Gd3NdO6 (Ia-3) | ML-DFT-r2SCAN | ΔH_f -3.71 eV per atom
(1 0 1̄)-oriented triclinic Sc₄Zn₃Ga₂S₁₂ surface (No. 2) | ML-DFT-r2SCAN | surface energy per unit area 0.51 J/m2
monoclinic CuInSn₄ (No. 15), neutral Sn vacancy (V_Sn), Sn-rich conditions | ML-DFT-r2SCAN | E_f 0.38 eV
In₀.₆₂₅Al₀.₁₈₇₅Ga₀.₁₈₇₅P/GaAs₀.₉₃₇₅P₀.₀₆₂₅ heterojunction on a (001) In₀.₁₈₇₅Ga₀.₈₁₂₅P substrate | ML-HSE06 + SOC (remark: this method failed a lab check) | VBO (In₀.₆₂₅Al₀.₁₈₇₅Ga₀.₁₈₇₅P relative to GaAs₀.₉₃₇₅P₀.₀₆₂₅) -0.51 eV